- SrRh4P2 (P42/mnm): ML-r²SCAN plasma frequency 3.69 eV
- Ba0.5Ca0.5Zr0.75Sn0.25O3/LaYO3 on PbTiO3(001): an ML model of a dielectric-dependent hybrid + spin-orbit coupling (remark: this method failed a lab check) hole barrier from the first layer into the second -0.61 eV
- cubic TbHg(100) on top of hexagonal BN(0001): ML-r²SCAN+rVV10 with HSE06 band edges (remark: this method failed a lab check; 4f levels left out) electron barrier 1.19 eV
- LiTaTe2 (P63/mmc), V_Ta defect: ML-DD-RSH-CAM (remark: further charges may be stable) transition level above valence band (0/-1) 0.42 eV
- AgCa2IO6 (P21/c), (010) facet, from the bulk band edges: ML-HSE06 ionization energy 6.63 eV
- monoclinic Cu2GeS3(010) deposited on chalcopyrite MgGeP2(110): ML-r²SCAN+rVV10 (remark: this method failed a lab check) work of separation 1.52 J/m²
- Ba(110)/orthorhombic perovskite-structured CaTiO3(001) interface: ML-r²SCAN+rVV10 (remark: this method failed a lab check) work of separation 1.39 J/m²
- Pm-3m NiAl(110) on Fd-3m ZnGa2O4(100): ML-r²SCAN+rVV10 with HSE06 band edges (remark: this method failed a lab check) electron barrier 0.58 eV
- Li(110)/wolframite-structured InTaO4(010) interface: ML-r²SCAN+rVV10 (remark: this method failed a lab check) work of separation 2.17 J/m²
- La0.5Bi0.5Sc0.5Y0.5O3/NaSbO3 heterostructure, pseudomorphic on SrHfO3(001): an ML model of a dielectric-dependent hybrid + spin-orbit coupling (remark: this method failed a lab check) hole barrier from the first layer into the second 1.16 eV
- RbErP2O7 (P21/c): ML-r²SCAN energy of formation -2.93 eV/atom
- Al0.375Ga0.625As/GaAs0.625Sb0.375 on GaAs(001): ML-HSE06 + spin-orbit coupling (remark: this method failed a lab check) electron barrier from the first layer into the second -0.19 eV
- MoSe2 (P-6m2), Ta on Mo's site, in the growth that favours it most: ML-r²SCAN+rVV10 with HSE06 band edges (remark: further charges may be stable) formation energy with Fermi level in mid gap -0.37 eV
- Co2AlB2 (P2), Al and B on each other's sites, charge: 0: ML-r²SCAN energy to exchange two nearby atoms 2.38 eV
- Yb4Al2NiBi2Pd6Se7 (P2/m), V_Se^{×} defect, selenium chemical potential at its upper limit: ML-r²SCAN defect formation energy 2.88 eV
- Ac2S4O15 (P-3), V_O^{×} defect, oxygen chemical potential at its upper limit: ML-r²SCAN defect formation energy 2.37 eV
- KAsSeS (Cc): ML-r²SCAN electronic permittivity by r2SCAN 5.07
- Rb2NiSeO (I-42m): ML-HSE06 electronic permittivity 3.71
- Fm-3m KBr(100) on Ia-3 Sc2O3(100): ML-r²SCAN+rVV10 with HSE06 band edges valence offset (film less substrate) -0.07 eV
- Ba4AlZn3InO10 (P21): ML-HSE06 energy of formation -2.28 eV/atom
- CuS2/Si(001), with H segregation: ML-r²SCAN with HSE06 band edges (remark: this method failed a lab check) electron barrier 0.20 eV
- LiCuBO3 (P21/c): ML-PBE0 static permittivity 6.8
- amorphous Sb0.41Te0.22Se0.22Ge0.15: ML-r²SCAN+rVV10 (remark: a learned potential made the glass) Young's modulus 24.8 GPa
- ZnO/InxAl1−xN (x = 0.25) heterostructure, pseudomorphic on Mg0.0625Zn0.9375O(0001): ML-HSE06 + spin-orbit coupling (remark: this method failed a lab check) electron barrier from the first layer into the second 0.48 eV
- YRhN2 (R-3m), temperature: 300: ML-r²SCAN mean lattice thermal conductivity with one isotope of each element at 300 K by the Boltzmann equation in r2SCAN 46 W/(m K)
- Sc2ZnCdPt2 (Pc): ML-r²SCAN+rVV10 bulk modulus 124 GPa
- PdC5PH5Sb3 (P-1): ML-r²SCAN+rVV10 energy of formation -0.06 eV/atom
- Tb0.7Ba0.3O0.98N0.25 in contact with Si: ML-r²SCAN with hybrid band edges (remark: a learned potential made the glass; this method failed a lab check; 4f levels left out) electron barrier 0.91 eV
- BiHgO2Cl (C2/m): ML-r²SCAN and HSE06 electronic permittivity 4.83
- SrPd2Bi2 (P4/nmm): ML-r²SCAN+rVV10 energy of formation -0.62 eV/atom
- Sr2Ce5O3N4 (I4/mmm), (112) surface: ML-r²SCAN+rVV10 work function 2.36 eV
- Co(10-10)–1L-h-BN interface: ML-r²SCAN+rVV10 with HSE06 band edges (remark: this method failed a lab check) electron barrier 2.43 eV